Estimated by a model fitted to DFT

Within ML-hybrid DFT (HSE06), In on Ge's site next to Zn on Si's site in zinc-blende SiGe (F-43m) (an ordered alloy) (remark: shallow levels aren't counted) is found to have a trap level Et − Ev (−/0) of 0.12 eV.
Within estimated hybrid DFT (HSE06), the Mnᵢ–Ca_Hf pair in m-HfO₂ (remark: shallow levels aren't counted) is found to have a trap level Et − Ev (2+/3+) of 0.86 eV.
Within surrogate hybrid DFT (HSE06), the Be_La–As_O pair in A-type La₂O₃ (remark: shallow levels aren't counted) is found to have a trap level Et − Ev (2+/4+) of 2.13 eV.
Within ML-estimated hybrid DFT (HSE06), the V_Ga–W_Ga pair in ZB GaAs (remark: shallow levels aren't counted) is found to have a trap level Et − Ev (2−/−) of 1.04 eV.
Within ML-estimated hybrid DFT (HSE06), the Sb_Si–C_Si pair in 4H-SiC (remark: shallow levels aren't counted) is found to have a trap level Et − Ev (−/+) of 3.12 eV.
The Mo_B–As_B pair in cubic BAs (F4̄3m) was studied in estimated hybrid DFT (HSE06) (remark: shallow levels aren't counted), where its trap level Et − Ev (2+/3+) equals 0.21 eV.
Within surrogate hybrid DFT (HSE06), the Si_N–O_N pair in wurtzite GaN (P6₃mc) (remark: shallow levels aren't counted) is found to have a trap level Et − Ev (0/+) of 1.08 eV.
Within ML-hybrid DFT (HSE06), Be on B's site next to Zn on B's site in h-BN (P63/mmc) (remark: shallow levels aren't counted) is found to have a trap level Et − Ev (−/0) of 1.33 eV.